Rough figures, taken from calculations and perturbed at random

Compound; Space group; System; Functional; Remark; Result
monoclinic hafnium(IV) oxide; #14; (v_Hf–v_O) defect complex; approximate HSE; "the host may rearrange around v_Hf–v_O(+1); the host may rearrange around v_Hf–v_O(0)"; (1+/0) CTL below the CBM 4.4 eV
anatase titanium(IV) oxide; -; (Mg_Ti–N_O) defect complex; approximate HSE; "Mg_Ti–N_O(+5) has rearranged away from the named sites; Mg_Ti–N_O(+5) may not be converged; the host may rearrange around N_O(+7); N_O(+7) may not be converged"; complex binding energy (energy cost of separating the pair) for (Mg_Ti–N_O)^{5+} formed from Mg_Ti^{2-} + N_O^{7+} 2.89 eV